Rough figures, taken from calculations and perturbed at random

zinc-blende GaAs, complex of O on the As site and a Te atom occupying an As site by approximate HSE06 (remark: the host may rearrange around O_As–Te_As(0)) => charge transition level (+2/0) below the conduction band minimum 0.55 eV
monoclinic ZrO2 (space group P21/c), La atom occupying a Zr site next to an Y_Zr substitution by approximate HSE06 (remark: the host may rearrange around La_Zr–Y_Zr(+2); the host may rearrange around La_Zr–Y_Zr(+1)) => +2/+1 transition level relative to the CBM (downward) 5.43 eV
corundum (Al2O3), C_O-Ti_Al pair by approximate HSE06 => transition level below conduction band (0/-1) 4.35 eV
c-Si, Al_Si-Te_Si complex by approximate HSE06 => CBM-referenced depth of ε(+1/0) -0.47 eV
α-quartz SiO2, one Cu atom in an interstitial position paired with one C atom in place of a host O atom at nearest-neighbour distance by approximate HSE06 => energy of the +2/+1 transition below the conduction band bottom 6.56 eV
HfO2 (space group Pca21), N substituting for O next to N in place of one O atom by approximate HSE06 => +3/+2 transition level relative to the CBM (downward) 4.59 eV
zinc-blende InP (space group F-43m), Zn_In substitutional defect directly beside the In monovacancy by approximate HSE06 (remark: Zn_In–v_In(0) can rearrange into a lower defect; the host may rearrange around Zn_In–v_In(0); Zn_In–v_In can rearrange into a lower defect) => 0/-3 level below the conduction band minimum 0.53 eV
beta-Ga2O3, Mg atom occupying a Ga site next to N replacing an O atom by approximate HSE06 => transition level below conduction band (-1/-2) 1.23 eV
zinc-blende GaSb, extra, interstitial H atom by approximate HSE06 (remark: the host may rearrange around H_i(-1)) => transition level below conduction band (+1/-1) 0.43 eV